Read every value below as a machine-learned estimate of what the stated method would give, not as a calculation or measurement. Some random noise has been added.

Going by ML-r2SCAN, the relaxed separation work (lower of the values for leaving the impurity on the film or on the substrate) for the Bi(0001)/bixbyite-type In2O3(110) interface with C at 13.8 atoms per nm² (remark: not checked against measurements) should be 0.4 J/m².
For a single Mg atom replacing Ge in the interfacial region of ErSi (CrB type)/Ge(001) (remark: an idealized interface), the ML-r2SCAN segregation energy (best interface site versus semiconductor bulk, negative values favour pile-up) is -1.7 eV.
The entry for a complex of Ba substituting for Si and one As atom in place of a host Si atom at nearest-neighbour separation in Si (Fd-3m) records the ML-HSE06 neutral-pair binding energy (positive when the pair is more stable than its separate neutral parts) as about 1.7 eV.
Next is Ga on the Si sublattice at the plane of contact between NbB and Si(001) (remark: an idealized interface), where ML-r2SCAN puts the solute segregation energy (energy with the dopant at its preferred interface site less that with it in the semiconductor) at about -1.47 eV.
For the work of separation after relaxation of the Ag(111)-on-tugarinovite-type MoO2(010) interface carrying S at 14.0 atoms per nm² (remark: this method has passed no lab check, and failed one on pairs that react), ML-r2SCAN+rVV10 yields 0.6 J/m².
For interstitial Zn trapped at a vacancy on the O sublattice in tetragonal SrTiO3, the pair dissociation energy (energy needed to split the neutral pair into isolated neutral defects) expected from ML-HSE06 is 1.7 eV.
The short answer is that the ML-HSE06 binding energy (energy released when two neutral defects form a neutral pair) for a single S interstitial as a nearest neighbour of an extra Mo atom between lattice sites in silicon is 0.83 eV.
For a system consisting of a defect pair in zinc-blende AlAs with Ge on the Al sublattice next to W substituting for Al, the ML-HSE06 neutral complex binding energy is 0.5 eV.
The ML-HSE06 neutral binding energy (referenced to the two isolated neutral defects, positive if pairing is favoured) for a substitutional Al atom next to a single Cu atom replacing Ge in germanium is 0.2 eV.
The value we adopt for the ML-HSE06 binding energy (drop in energy from two distant neutral defects to one neutral pair) of a vacant Hf site next to a single Cl interstitial in HfSiO4 (I41/amd) is about 7.7 eV.
As for a defect pair in SiGe with Li at a site normally held by Si next to a single In atom replacing Ge, the binding energy (energy released when two neutral defects form a neutral pair) with ML-HSE06 comes out at 1.30 eV.
Note on TiN(001) bonded to SiO2(0001) (quartz structure) with H at 7.8 atoms per nm² in between (remark: this method failed a lab check: a work of adhesion's change between two substrates): relaxed interfacial work of separation with ML-r2SCAN+rVV10 is 0.28 J/m2.
For the total cluster binding energy of a vacancy with two Ga and one B on neighbouring lattice sites in Ge (remark: all defects neutral), ML-HSE06 yields 1.3 eV.
